Surrogate-model predictions for known or invented materials (not calculations)

At the ML-r²SCAN+rVV10 shifted to the HSE06 gap level, Na2Mo2S3 in P-1, no. 2 shows a direct absorption coefficient at 589 nm of 3 per μm. At the ML-r²SCAN+U shifted to the HSE06 gap level, KMo2(VO4)3 in C2, no. 5 shows a direct absorption coefficient at 589 nm of 8 per μm. According to ML-r²SCAN shifted to the HSE06 gap, Sr2B2O5 in R-3 has a direct absorption coefficient at 589 nm of 0 per μm. At the ML-r²SCAN+U shifted to the HSE06 gap level, Li2VF5 in C2/c, no. 15 shows a direct absorption coefficient at 589 nm of 0 per μm. At the ML-r²SCAN+U+rVV10 shifted to the HSE06 gap level, CsTlMnBr4 in P21/m shows a direct absorption coefficient at 589 nm of 0 per μm. According to ML-r²SCAN shifted to the HSE06 gap, RhAs2O6 in C2/m, no. 12 has a direct absorption coefficient at 589 nm of 0 per μm. At the ML-r²SCAN+rVV10 shifted to the HSE06 gap level, LaCeO2Br2 in P4mm, no. 99 shows a direct absorption coefficient at 589 nm of 0 per μm. According to ML-r²SCAN shifted to the HSE06 gap, Ca2(Se2O5)(SeO3) in P-1, no. 2 has a direct absorption coefficient at 589 nm of 0 per μm. According to ML-r²SCAN+rVV10 shifted to the HSE06 gap, Pb2I3Cl in C2/m, no. 12 has a direct absorption coefficient at 589 nm of 0 per μm. According to ML-r²SCAN+U shifted to the HSE06 gap, CeGeF6 in Immm, no. 71 has a direct absorption coefficient at 589 nm of 0 per μm. According to ML-r²SCAN shifted to the HSE06 gap, Na8Ca4BeZn3Sb8 in Cmc21, no. 36 has a direct absorption coefficient at 589 nm of 7 per μm. According to ML-r²SCAN+rVV10 shifted to the HSE06 gap, KHgO in C2/m, no. 12 has a direct absorption coefficient at 589 nm of 0 per μm. At the ML-r²SCAN shifted to the HSE06 gap level, KHg(SCN)3 in P21/m, no. 11 shows a direct absorption coefficient at 589 nm of 0 per μm. At the ML-r²SCAN shifted to the HSE06 gap + SOC level, Sc2Ag3BiSe6 in C2/m, no. 12 shows a direct absorption coefficient at 589 nm of 23 per μm. According to ML-r²SCAN+U shifted to the HSE06 gap, Cs2MnBr2F2 in C2/m, no. 12 has a direct absorption coefficient at 589 nm of 0 per μm. At the ML-r²SCAN+rVV10 shifted to the HSE06 gap level, FrTcH2Br8 in P-1, no. 2 shows a direct absorption coefficient at 589 nm of 9 per μm. At the ML-r²SCAN shifted to the HSE06 gap level, Dy5Si2BO13 in P21/m, no. 11 shows a direct absorption coefficient at 589 nm of 0 per μm. According to ML-r²SCAN shifted to the HSE06 gap + SOC, DyBiOTe2 in P4/nmm, no. 129 has a direct absorption coefficient at 589 nm of 63 per μm. According to ML-r²SCAN shifted to the HSE06 gap, CuInZrS3 in P63/m has a direct absorption coefficient at 589 nm of 10 per μm. According to ML-r²SCAN+U shifted to the HSE06 gap, Fr2RbVF6 in R-3m, no. 166 has a direct absorption coefficient at 589 nm of 0 per μm. At the ML-r²SCAN shifted to the HSE06 gap level, RbCs2InF6 in I4/m shows a direct absorption coefficient at 589 nm of 0 per μm. At the ML-r²SCAN shifted to the HSE06 gap level, CsScHgF6 in P42nm, no. 102 shows a direct absorption coefficient at 589 nm of 0 per μm. At the ML-r²SCAN shifted to the HSE06 gap level, Rb2MnO2 in I4/mmm, no. 139 shows a direct absorption coefficient at 589 nm of 0 per μm. At the ML-r²SCAN shifted to the HSE06 gap level, SrRaAgS3 in C2/m, no. 12 shows a direct absorption coefficient at 589 nm of 15 per μm.